{"formula": "WTeSe", "sg": "C2/m, #12", "case": "(100) surface plane", "xc": "ML-r2SCAN", "work function [eV]": 4.71}
{"formula": "Zn₃Y₃Si", "sg": "Imm2, #44", "case": "(001) surface plane", "xc": "ML-RPBE", "adsorption energy of H by RPBE [eV]": -0.43}
{"formula": "Sn₄Ca₃Sr₂B₃₆", "sg": "Pnma, #62", "case": "(001) surface plane", "xc": "ML-r2SCAN", "ionization energy [eV]": 4.04}
{"formula": "a-Dy₂Ba₂O₅ in contact with GaN", "xc": "ML-r2SCAN with hybrid band edges", "remark": "a learned potential made the glass; this method failed a lab check; 4f levels left out", "electron barrier [eV]": 1.19}
{"formula": "Na7Sr3Gd7OsO21", "sg": "I41/amd", "xc": "ML-PBEsol", "energy of formation [eV/atom]": -2.56}
{"formula": "GaGeAsSe", "sg": "P6₃mc, #186", "xc": "ML-r2SCAN+rVV10", "estimated band gap [eV]": 0.80}
{"formula": "CaLaPt2P2", "sg": "P-3m1", "case": "neutral La vacancy, La-rich", "xc": "ML-r2SCAN", "defect formation energy [eV]": 5.78}
{"formula": "Hf₃N₄", "sg": "P31c, #159", "case": "point defect Hfᵢ", "xc": "ML-HSE06", "remark": "further charges may be stable", "transition level above valence band (0/-1) [eV]": 2.48}
{"formula": "MgLi₆O₄", "sg": "P3̄m1, #164", "xc": "ML-r2SCAN", "electronic permittivity by r2SCAN": 2.81}
{"formula": "Co₂ScB₆", "sg": "Immm, #71", "xc": "ML-r2SCAN", "estimated band gap [eV]": 0.00}
{"formula": "Li₃NO₄", "sg": "P2/c, #13", "xc": "ML-r2SCANh", "electronic permittivity": 2.50}
{"formula": "Mo₃Co₂GaN₆", "sg": "I4̄, #82", "xc": "ML-r2SCAN+rVV10", "bulk modulus [GPa]": 226}
{"formula": "Nb2Mo3O14", "sg": "Imm2", "xc": "ML-DD-r2SCANH with spin-orbit coupling", "estimated band gap [eV]": 3.45}
{"formula": "Hf7In2CoCl18", "sg": "Amm2", "case": "(111) surface, from the bulk band edges", "xc": "ML-r2SCAN", "ionization energy [eV]": 4.43}
{"formula": "Ir₃AgGa₇Mg₅", "sg": "P6₃/mmc, #194", "xc": "ML-r2SCAN", "bulk modulus [GPa]": 106}
{"formula": "Ge₃MoO₆", "sg": "P3̄1c, #163", "case": "T = 300 K", "xc": "ML-r2SCAN+U", "isotopically pure lattice thermal conductivity [W/(m K)]": 7.0}